Estimates from a network trained on simulations for materials that may not exist.

When S substituting for F (S<sub>F</sub>) in strontium zinc fluoride (SrZnF<sub>4</sub>) (Cmc2<sub>1</sub>) is calculated with ML-hybrid DFT (HSE06) (remark: further charges may be stable), the (+/0) thermodynamic transition level above the valence band edge is 2.45 eV.

We ran ML-DFT (r2SCAN) on a neutral Hf vacancy in Hf3Al2Ge (C2/m) (Hf-rich) and found that its defect formation energy is 2.63 eV.

We ran ML-DFT (r2SCAN) on palladium boride (Pd<sub>3</sub>B<sub>2</sub>) (C2/m) and found that its ρ(300 K) is 19.3 μΩ·cm.

When BL AlO(OH) is calculated with ML-r²SCAN+rVV10 (remark: this method failed a lab check), the energy per unit area required to separate the layers is 0.931 J/m^2.